La8PS3Se4 (R-3m) was studied in ML-r2SCAN+rVV10, from the Fermi surface, where its mean plasma frequency equals 3.36 eV.
Within ML-r²SCAN, LaSc4Zn4Cu4 (Cmc21) is found to have a plasma frequency of 2.76 eV.
La3Mn21Fe10Ni5 (Amm2) was studied in ML-r²SCAN, where its plasma frequency equals 1.55 eV.
Within ML-r²SCAN, HfTi5C4 (Cm) is found to have a plasma frequency of 2.68 eV.
Within ML-r²SCAN, Ag8Ca3Mg12Pd3Zn6 (R-3m) is found to have a plasma frequency of 4.80 eV.
Within ML-r²SCAN, NbRu5Si2Y2 (P4/mbm) is found to have a plasma frequency of 2.61 eV.
HgSiSe (Pbam) was studied in ML-r2SCAN+rVV10, where its plasma frequency equals 1.62 eV.
Within ML-r²SCAN, Si6OIr5 (C2/m) is found to have a plasma frequency of 3.71 eV.
Within ML-r²SCAN, CoNiZr4 (I422) is found to have a plasma frequency of 2.65 eV.
Within ML-r²SCAN, Zn4Ni7Mo2Pt12 (P4/mmm) is found to have a plasma frequency of 3.48 eV.
MgRh2Ga2 (Fddd) was studied in ML-r²SCAN, where its plasma frequency equals 1.44 eV.
Pt6Rh2SbTa8 (P4/mmm) was studied in ML-r²SCAN, where its plasma frequency equals 4.90 eV.
Be16Pd15Ru (Fm-3m) was studied in ML-r²SCAN, where its plasma frequency equals 4.81 eV.
Within ML-r²SCAN, InIr4La2Si3 (P-4m2) is found to have a plasma frequency of 3.74 eV.
Within ML-r²SCAN, Ag5Al7Ba (Imm2) is found to have a plasma frequency of 4.43 eV.
Hf2Mg3N14Ta9 (P6_3/mmc) was studied in ML-r²SCAN, where its plasma energy in r2SCAN equals 2.37 eV.